Machine-learning estimates, not calculations

FeB (001) on a Re (0001) substrate | estimated r2SCAN+rVV10 | work of separation: 4.42 J/m²
Cmcm CrB(010) on P-3m1 ZrTe2(0001) | estimated r2SCAN+rVV10 | work of separation: 1.6 J/m²
Ni3Sn4 (001) on a Bi2GeTe4 (0001) substrate | estimated r2SCAN+rVV10 (remark: this method failed a lab check: work of separation) | work of separation: 0.75 J/m²
TiTc (100) on a SrGa4 (103) substrate | estimated r2SCAN+rVV10 | work of separation: 3.21 J/m²
LaMg3 (100) on a Cs2TeBr6 (100) substrate | estimated r2SCAN+rVV10 (remark: this method failed a lab check: work of separation) | work of separation: 1.1 J/m²
Hf5Si3 (10-10) on a ZnSe (110) substrate | estimated r2SCAN+rVV10 (remark: this method failed a lab check: work of separation) | work of separation: 2.22 J/m²
Fm-3m ErSb(100) on P42/mnm GeO2(100) | estimated r2SCAN+rVV10 (remark: this method failed a lab check: work of separation) | work of separation: 1.07 J/m²
Ta2N (0001) on a TiRe (111) substrate | estimated r2SCAN+rVV10 | work of separation: 5.63 J/m²
P63/mmc Zr(0001) on P21/c LaVO4(010) | estimated r2SCAN+rVV10 (remark: this method failed a lab check: work of separation) | work of separation: 2.36 J/m²
P63/mmc Ta3AlC2(0001) on Fm-3m Pd(111) | estimated r2SCAN+rVV10 | work of separation: 5.5 J/m²
Pm-3n V3Sn(100) on Fm-3m Rb2Se(111) | estimated r2SCAN+rVV10 (remark: this method failed a lab check: work of separation) | work of separation: 0.75 J/m²
MoSe2 (0001) on a Ba3As2O8 (0001) substrate | estimated r2SCAN+rVV10 | work of separation: 0.3 J/m²